Estimates, from a fitted model

Each compound, then its ML-estimated Young's modulus [gigapascals]
Si3GeN is 150
HfCrSb (hafnium chromium antimonide) is 160
K2MgN12 (potassium magnesium nitride) is 34
ordered Si0.5Ge0.5O2 is 80
Ti2Rb0.98K0.02Se (titanium rubidium potassium selenide) is 53
SrKSb (strontium potassium antimonide) (P63/mmc) is 40
intermetallic Nb2SnRh is 190
SnF3 (tin fluoride) is 42
Al5Cu4Si (aluminum copper silicide) is 140
Fe1.7Ru0.3Si (iron ruthenium silicide) (Pnma) is 260
Ho3Sb0.3Nb0.7O7 (Fm-3m) is 200
KNdO2 (potassium neodymium oxide) is 120
intermetallic AlSnIr is 130
Ge0.98In0.02Te is 53
Zr0.8W0.2C (zirconium tungsten carbide) (Fm-3m) is 430
LaInPtN (lanthanum indium platinum nitride) is 110
Si0.52Ge0.48 is 140
intermetallic Ta0.47Fe0.53 is 270
In4O3 (indium oxide) is 80
Zr6Nb5S5 (zirconium niobium sulfide) is 190
ZrTi4NO4 is 270
Fe3.27Ge0.73N0.95 is 180
AlCr2N (aluminum chromium nitride) is 250
Sc2MgSi2 (scandium magnesium silicide) is 160
Tb0.97Tm0.03Sc6 is 73
Fe2Pd0.96Sm0.04Pt is 200
intermetallic Ta0.5Mn2.5 is 220
Ti4CrSi3 is 260
Ti0.95In0.05 is 120
CeNi4Si (Cmmm) is 180
Sc2Ti2Se7 is 67
Ti0.54Ta0.22V0.2328Mo0.0072C is 480